crystal	symmetry	method	result
Ag3ZnSn	P21/m	ML-DFT (r2SCAN)	plasma frequency 6.26 eV
Ca17Al6Si5Rh2	P1	ML-DFT (r2SCAN)	plasma frequency 1.39 eV
PrPd2Zn4	I4/mmm	ML-r2SCAN, from the Fermi surface	mean plasma frequency 4.70 eV
LaRhN3	Cmmm	ML-DFT (r2SCAN)	plasma frequency 2.71 eV
Co2Pt5Rh5	C2/m	ML-DFT (r2SCAN)	plasma frequency 4.51 eV
Hf3RuAl	Cmcm	ML-DFT (r2SCAN)	plasma frequency 2.93 eV
Zr6BaZn2	P-62m	ML-DFT (r2SCAN)	plasma frequency 2.56 eV
AgAu5Mn4	C2/m	ML-DFT (r2SCAN)	plasma frequency 4.69 eV
NbVFe2	Pmma	ML-DFT (r2SCAN)	plasma frequency 4.11 eV
Ca3Y6In2Sb6P3	Pmmn	ML-r2SCAN+rVV10	plasma frequency 2.52 eV
ScRhAl2B	P4/mmm	ML-DFT (r2SCAN)	plasma frequency 4.15 eV
Fe3CoSi32Ag9Pd3	P1	ML-DFT (r2SCAN)	plasma frequency 2.06 eV
TaRu2Te6	C2/m	ML-r2SCAN+rVV10	plasma frequency 1.77 eV
Y6Co2Sn3Ge3	R3m	ML-DFT (r2SCAN)	plasma frequency 1.48 eV
NiPd14As	Amm2	ML-DFT (r2SCAN)	plasma frequency 3.39 eV
TiNbAs2	P-3m1	ML-DFT (r2SCAN)	plasma frequency 3.32 eV
CePd2Hf10	Fmmm	ML-DFT (r2SCAN)	plasma frequency 2.44 eV
V3Fe3Sn4	P-3m1	ML-DFT (r2SCAN)	plasma frequency 2.19 eV
Y40Ni10Ir3Rh2	P3	ML-DFT (r2SCAN)	plasma frequency 1.22 eV
Zn2CuGa	P63/mmc	ML-DFT (r2SCAN)	plasma frequency 7.15 eV
HfAgSn2	I-4m2	ML-DFT (r2SCAN)	plasma frequency 4.47 eV
GeIrS3	P21/m	ML-r2SCAN+rVV10	plasma frequency 1.96 eV
YAgZnAl	F-43m	ML-DFT (r2SCAN)	plasma frequency 5.83 eV
CoNiPd14	P4/mmm	ML-DFT (r2SCAN)	plasma frequency 5.53 eV
Y6As3PSe2	C2/m	ML-DFT (r2SCAN)	plasma frequency 4.17 eV
Yb4Mn2Si5	C2/m	ML-DFT (r2SCAN)	plasma frequency 1.32 eV
Co5Ge	C2/m	ML-DFT (r2SCAN)	plasma frequency 5.53 eV
Sc6C2AsSe3	C2/m	ML-DFT (r2SCAN)	plasma frequency 2.93 eV
Y2NiAl3	Cm	ML-DFT (r2SCAN)	plasma frequency 3.21 eV
Ca3Li2Ge4	C2/m	ML-DFT (r2SCAN)	plasma frequency 2.62 eV
TiPdPtAl7	I4mm	ML-DFT (r2SCAN)	plasma frequency 3.85 eV
Au5Zn4Al	P4/mmm	ML-DFT (r2SCAN)	plasma frequency 8.33 eV